| Formula | Space group | Method | Remark | Predicted band gap [eV] |
|---|---|---|---|---|
| tetragonal Bi2DyO4Br | P4/mmm | ML-HSE06 | 4f levels left out | 2.35 |
| monoclinic Ni2SO5 | C2/m | ML-HSE06 | - | 4.27 |
| rhombohedral SiAs2Te4 | R-3m | ML-G0W0 with spin-orbit coupling | - | 0.24 |
| tetragonal Zr2Ac3Ge4N11 | P4bm | ML-HSE06 | - | 3.59 |
| monoclinic MoCdScYRbS6 | Cm | ML-HSE06 | - | 1.93 |
| triclinic Ga3Al5BaSi2O17 | P-1 | ML-HSE06 | - | 5.91 |
| monoclinic C7H8ClN3O4S2 | P2_1 | ML-HSE06 | - | 4.32 |
| monoclinic Np2AgLi3S6 | C2/m | ML-HSE06 | - | 1.61 |
| cubic Co2LaSb | Fm-3m | ML-HSE06 | - | 0.00 |
| monoclinic Zr2SiAsIr2Ru2 | P2/m | ML-HSE06 | - | 0.00 |
| trigonal CaZnS3 | P-31m | an ML model of an optimally tuned hybrid with spin-orbit coupling | - | 3.23 |
| tetragonal Sc4CO3 | I4/mmm | ML-HSE06 | - | 0.00 |
| hexagonal PtCuCsS3 | P6_3/mcm | ML-HSE06 | - | 1.75 |
| monoclinic Rh2SnAg2Li6O11 | P2_1 | ML-HSE06 | - | 1.54 |
| rhombohedral Al4N3S | R-3m | ML-HSE06 | - | 0.00 |
| TlGaVBr6 | P-1 | ML-HSE06 | - | 2.95 |